Estimates, from a fitted model

Columns: ML-estimated lattice thermal conductivity [W/(m K)]; ML-estimated linear thermal expansion coefficient [ppm/°C]; ML-estimated average volume per atom [Å³]; ML-estimated Debye temperature [kelvin]; ML-estimated melting temperature [K]
yttrium magnesium phosphide YMg₂P₂: 6.4 11 21 445 1970
RuPtSb6 (Im-3): 2.17 10 25 237 1157
Ge₀.₂₂Sb₂Te₀.₇₈Ru: 1.42 11 24 253 1211
intermetallic ScEr₂Ga₄: 4.18 14 21 306 1557
Cu0.0098Bi2Au0.0002S3: 1.02 16 25 193 1040
intermetallic Y₄.₈Gd₁.₂CoBi₂: 2.49 13 28 204 1492
AlCuW2O8 (P2/c): 4.94 7.9 10.8 442 1494
intermetallic PrMgTl: 2.91 15 27 236 1224
strontium cobalt antimonide SrCo₂Sb₂: 3.21 16 21 222 1320
intermetallic Tb₁.₈Sm₁.₂Bi₅Rh: 1.36 14 27 166 1400
copper bismuth indium sulfide Cu₀.₀₁Bi₁.₅In₀.₅S₃: 0.91 15 25 199 1053
intermetallic Bi₂CeGa: 1.81 15 29 164 1093
barium indium antimonide Ba₃InSb₃: 0.74 16 38 173 1351
chromium europium silver arsenide CrEuAgAs₂: 1.69 15 21 216 1317
Nb₀.₈₆CoSb₀.₃Bi₀.₇: 3.52 10 18.6 301 1457
Ge₀.₄Sn₀.₆: 10.0 6.5 29 251 660
tetragonal Bi1 Cu1 O1 Ti1 (P4/nmm): 3.15 15 16.4 201 1211
cesium cadmium phosphide CsCdP: 1.64 22 30 193 1086
intermetallic LiErBi₂: 1.76 18 26 161 1215
potassium indium telluride K₂In₂Te₃: 0.57 25 37 144 900
intermetallic TaCoAu: 6.1 9 14.9 302 1726
copper silver telluride Cu₆.₉Ag₀.₁Te₄: 1.02 16 19.4 207 1158
strontium lithium telluride SrLi₂Te₂: 3.11 22 28 234 1445
As4 Be3 Ge1 P2 Sn2: 17.6 6.2 20 385 1258
InCuMnSe3: 2.64 7.8 24 204 1206
Ta0.81CoSb0.9Br0.1: 2.67 9 17.7 306 1618
intermetallic CaCd₂Bi₂: 1.02 18 30 156 847
terbium neodymium iron antimonide Tb₀.₀₂₅₅Nd₀.₈₂₄₅Fe₄Sb₁₂: 1.20 13 22 301 1190
cerium nickel palladium arsenide CeNi₁.₅₂Pd₀.₂As₂: 3.16 15 17.4 294 1548
Sc1 Si1 Te3: 2.24 13 30 193 1237
ordered Li₀.₅Rb₀.₅AlSe₂: 1.52 20 27 207 1137
DyAuAl2 (Cmcm): 4.70 13 19.2 315 1611